Estimates for ideal, clean interfaces

[ML-estimated r2SCAN+rVV10] PbClF(001)/orthorhombic CsPbBr₃(010) stack: interface separation energy = 0.33 J m⁻²
[ML-estimated r2SCAN+rVV10] K(110)–Ti-ended Ti₃SiC₂(0001) (312 MAX structure) interface (remark: this method has passed no lab check, and failed one on pairs that react): work of interfacial separation per unit area = 0.83 J m⁻²
[ML-estimated r2SCAN+rVV10] P63/m Nb3S4(10-10) on Pm-3m Ca3PN(110) (remark: this method failed a lab check: work of separation): interface separation energy = 2.09 J m⁻²
[ML-estimated r2SCAN+rVV10] NiGe(101)/GaAs(111)A stack (remark: this method failed a lab check: work of separation): interface separation energy = 1.66 J m⁻²